ML-r2SCAN gives a Ti2N contact on In2AsP(110) an areal energy density of the interface of 0.7 J/m2.